- Lu2Au4Sn3Bi (Pmma, no. 51): ML-r2SCAN meta-GGA σ_abs/V for a small spherical nanoparticle in water at λ = 400–700 nm 13.3 μm²/μm³
- CuZn(110)/quartz-structured SiO2(0001) interface: ML-r2SCAN+rVV10 (remark: this method failed a lab check) work of adhesion (limited to the metal's work of cohesion) 0.267 J/m²
- Ca2GaSbO6 (P21/c): ML-r2SCAN meta-GGA frequency of the strongest IR mode 421 1/cm
- Ca2Ho2ZnIn4Ni (Cm, no. 8): ML-r2SCAN meta-GGA stiffness matrix element C33 99 GPa